Surrogate-model predictions

- ferroelectric orthorhombic hafnium(IV) oxide, Re at the Hf position complexed with S at the O position: ML-predicted hybrid DFT (HSE06) (remark: shallow levels aren't counted) (+2/+1) CTL above the VBM 2.67 eV